# Predictions of a model fitted to DFT for known or invented materials (not simulated directly)

formula & method & remark & work of separation [J/m²] \\
\hline
Rh(001) on Pd2Si(11−21) (Fe2P structure) & ML-r2SCAN+rVV10 & this method failed a lab check & 4.20 \\